Estimates from a network trained on simulations (not simulated directly).

[ML-r²SCAN+rVV10] Rb₂NaBAs₂ (space group Ibam): electron band mass = 0.68 mₑ
[ML-r²SCAN+rVV10] CsLi₂TaSe₄ (space group Ama2): electron band mass = 1.84 mₑ
[ML-r²SCAN+rVV10] ordered Cd₄Ag₂Se₁.₅S₃.₅ (space group Ima2): electron band mass = 0.137 mₑ
[ML-r²SCAN+rVV10] BaZnSnS4 (space group Fdd2): electron band mass = 0.65 mₑ
[ML-r2SCAN meta-GGA] KGdW2O8 (space group I-4): electron band mass = 3.0 mₑ
[ML-r²SCAN+rVV10] RbBiW₂O₈ (space group C2/m): electron band mass = 2.25 mₑ
[ML-r²SCAN+rVV10] ordered Cs₀.₂₅Rb₀.₂₅K₀.₅I (space group P2/m): electron band mass = 0.36 mₑ
[ML-r2SCAN meta-GGA] BaV₂Se₆ (space group Pbam): electron band mass = 1.96 mₑ
[ML-r²SCAN+rVV10] B₃₂H₃₆V₂O₄S₂ (space group P1̄): electron band mass = 12.9 mₑ
[ML-r²SCAN+rVV10] C13H8Cu2N3O4 (space group Cc): electron band mass = 17.3 mₑ
[ML-r²SCAN+rVV10] Ge₁₄H₁₁F₆N₂OBi (space group P1̄): electron band mass = 1.21 mₑ
[ML-r2SCAN meta-GGA] CoAs₂O₆ (space group C2/c): electron band mass = 0.46 mₑ
[ML-r2SCAN meta-GGA] MgZn₂S₃ (space group Cmc2₁): electron band mass = 0.229 mₑ
[ML-r2SCAN meta-GGA] EuErO2I (space group P21/m): electron band mass = 0.63 mₑ
[ML-r2SCAN meta-GGA] Ta₃In₃Ga₄Sb₂Rh₆ (space group I4̄2m): electron band mass = 0.55 mₑ
[ML-r²SCAN+U] TiSe₂O₅ (space group C2/c): electron band mass = 1.92 mₑ